Machine-learning estimates, not calculations

At the ML-HSE06 level, As on Ga's site next to interstitial Cu in β-Ga2O3 (C2/m) shows a neutral-state association energy of 0.44 eV.
According to ML-estimated HSE06, a nearest-neighbor pair of oxygen replacing a zinc atom and a C_Zn substitution in wurtzite ZnO (P63mc) (remark: shallow levels aren't counted) has a transition level above valence band (+1/0) of 1.78 eV.
At the surrogate HSE06 level, one As atom in place of a host Ga atom with the Be interstitial as its nearest neighbour in wurtzite GaN (P63mc) (remark: shallow levels aren't counted) shows a ε(+1/0) − E_V of 2.88 eV.
At the ML-estimated HSE06 level, a complex of substitutional Be on the Ga sublattice and Li on the Ga site in zinc-blende GaP shows a binding energy of the complex formed via Be_Ga(-1) + Li_Ga(-1) → Be_Ga–Li_Ga(-2) of -0.14 eV.
At the ML-predicted HSE06 level, the Ar interstitial with charge 0 in hafnon, HfSiO4 shows a migration enthalpy of 0.18 eV.
According to surrogate HSE06, the 1NN complex of a single H interstitial with Fe on the C sublattice in diamond (C) has a binding energy (Fermi level at the conduction band's bottom) of 0.1 eV.
According to ML-HSE06, the In_B-F_i complex in cubic BN has an energy gain upon In_B(0) + F_i(0) → In_B–F_i(0) of 0.83 eV.
According to ML-predicted HSE06, the Ni_La-N_i complex in rhombohedral LaAlO3 (R-3c) has a complex binding energy for total charge 0 of 1.5 eV.
At the ML-predicted r2SCAN level, migration of interstitial phosphorus in HfZrO4 (Pc) (ordered ferroelectric, charge +3) shows a long-range migration barrier of 1.42 eV.
According to ML-estimated HSE06, Cu substituting for Ce beside substitutional B on the Ce sublattice in fluorite CeO2 (remark: shallow levels aren't counted) has a ε(+2/+1) − E_V of 0.59 eV.
According to estimated HSE06, the nearest-neighbour configuration of an extra Li atom between lattice sites and O substituting for Si in silicon has a neutral complex dissociation energy of 1.4 eV.
At the ML-predicted HSE06 level, O on N's site next to interstitial K in β-Si3N4 shows a binding energy in the neutral charge state of 3.16 eV.
At the ML-estimated HSE06 level, Ni in interstitial configuration carrying total charge +1 in YF3 (orthorhombic) shows a hopping barrier for long-range diffusion of 1.19 eV.
According to ML-HSE06, Zn in place of one Ge atom next to interstitial Be in germanium has a complex binding energy for total charge 0 of 1.58 eV.
According to surrogate HSE06, Sn substituting for Al beside substitutional As on the N sublattice in wurtzite AlN has a charge-conserving binding energy for As_N(0) + Sn_Al(-1) → As_N–Sn_Al(-1) of 0.69 eV.
At the surrogate HSE06 level, Ga on C's site next to Sb on Si's site in 3C-SiC shows a binding energy (positive if they attract) (Ga_C(0) + Sb_Si(+1) → Ga_C–Sb_Si(+1)) of 0.29 eV.
According to ML-estimated HSE06, Zn substituting for Si adjacent to substitutional C on the O site in α-quartz SiO2 (P3221) has a binding energy for E_F pinned at mid-gap of 1.98 eV.
At the ML-estimated HSE06 level, one Mg atom in place of a host Ti atom paired with the Sb-on-Sr substitution at nearest-neighbour distance in tetragonal SrTiO3 shows a complex binding energy with E_F at mid-gap of 0.49 eV.
At the estimated r2SCAN level, Ta migration by the interstitial mechanism in CdTe (F-43m) (zinc-blende, charge +5) shows a migration energy of 1.68 eV.
At the surrogate r2SCAN level, interstitially diffusing Sn in charge state -2 in zinc-blende AlAs shows a migration barrier of 1.2 eV.
According to ML-estimated HSE06, the nearest-neighbour pair of the Cr interstitial and a single Cl interstitial in sinoite (Si2N2O) (remark: shallow levels aren't counted) has a ε(+1/0) referenced to the valence band edge of 2.38 eV.
According to ML-estimated HSE06, a complex of N on the As site and substitutional Ti on the Ga sublattice in ZB GaAs has a binding energy of the +1 complex of 0.04 eV.
According to estimated HSE06, one P atom in place of a host O atom as a nearest neighbour of Si on the Al sublattice in θ-Al2O3 (remark: shallow levels aren't counted) has a (+1/0) level measured from the valence band maximum of 2.29 eV.
At the surrogate HSE06 level, the As_B-F_i pair in cubic BAs (remark: shallow levels aren't counted) shows a +1/0 ionization level above the VBM of 1.36 eV.